At the ML-r²SCAN level, Co1 Ir2 Zr1 in I4/mmm, tetragonal shows an interband part of Im ε(ω) at a photon energy of 0.75 eV of 45.8.